Values estimated by a neural network (not first-principles results):

Within ML-HSE06, orthorhombic Ca2SiS4 (calcium thiosilicate) [Ama2] is found to have an estimated least direct gap of 4.2 eV.

monoclinic ZrAs2O7 (zirconium pyroarsenate) [C2/c] was studied in ML-r2SCAN, where its estimated least direct gap equals 4.7 eV.

tetragonal Li6Ba3Ge3O4N4F4 [I-4] was studied in ML-HSE06, where its estimated least direct gap equals 4.4 eV.

Within ML-HSE06, tetragonal Fe2Zn2OSe2F2 [I4/mmm] is found to have an estimated least direct gap of 2.5 eV.

monoclinic Li2PbSiSe3S [Cm] was studied in ML-HSE06, where its estimated least direct gap equals 2.4 eV.

Within ML-HSE06+D3, orthorhombic SrSb3KrF19 [Fdd2] is found to have an estimated least direct gap of 5.9 eV.

Within ML-HSE06, trigonal CaZrTeO6 [P312] is found to have an estimated least direct gap of 4.7 eV.

Within ML-r2SCAN, monoclinic MnAsO2I [P2_1/m] is found to have an estimated least direct gap of 2.6 eV.

Within ML-r2SCAN, orthorhombic Ba2NiAlN3 [Pca2_1] is found to have an estimated least direct gap of 0.9 eV.

BaC2 [C2/c] was studied in ML-HSE06, where its estimated least direct gap equals 3.6 eV.

Within ML-rev-vdW-DF2, trigonal Cd2Al2Se5 [P-3m1] is found to have an estimated least direct gap of 0.6 eV.

rhombohedral SrTh2B2O8 [R-3m] was studied in ML-r²SCAN+rVV10, where its estimated least direct gap equals 4.7 eV.

Within ML-r2SCAN, Ga2S3 [Fddd] is found to have an estimated least direct gap of 2.2 eV.

Within ML-HSE06, monoclinic C8H12La3N5Os [C2/c] is found to have an estimated least direct gap of 3.5 eV.

Within ML-r²SCAN+U+rVV10, monoclinic HfTiNiO5 [C2/m] is found to have an estimated least direct gap of 3.1 eV.

trigonal Cs3U2NpS9 [P-3m1] was studied in ML-HSE06, where its estimated least direct gap equals 1.2 eV.